Task: estimate the ML-DFT-r2SCAN result for a-Si0.65Y0.35O1.515N0.207 (remark: a learned potential made the glass).
Answer: estimated band gap including tail states 3.99 eV

Q: What does ML-r2SCAN with hybrid band edges give for amorphous Tm0.7Ti0.3O1.65 on GaSb (remark: a learned potential made the glass; this method failed a lab check; 4f levels left out)?
A: The conduction band discontinuity (insulator relative to the semiconductor) is 1.90 eV.

Q: What does ML-r2SCAN+rVV10 give for SrScAgS3 (space group Cmcm)?
A: The estimated VBM–CBM gap is 1.52 eV.

Task: estimate the ML-r2SCAN+rVV10 with HSE06 band edges result for a LaB6(111) (Pm-3m)/SnF4(001) (I4/mmm) stack (remark: this method failed a lab check).
Answer: n-type Schottky barrier 0.02 eV

Q: What does ML-r2SCAN with HSE06 band edges give for a lithium-site vacancy in LiGaGe (space group F-43m) (remark: further charges may be stable)?
A: The acceptor ionization energy (0/1-) is 0.00 eV.

Q: What does ML-DFT-r2SCAN give for Tb2MgS4 (space group Fd-3m) (remark: without LO-TO splitting)?
A: The top zone-centre optical mode is 340 1/cm.

Q: What does ML-r2SCAN, quasi-harmonic to first order give for In2WO6 (space group P-3)?
A: The r²SCAN orientation-averaged coefficient of linear thermal expansion at 300 K is 6.5 ×10⁻⁶ K⁻¹.

Task: estimate the ML-r2SCAN+rVV10 result for bilayer TaRhTe4 (remark: this method failed a lab check).
Answer: separation energy per unit area 0.356 J m-2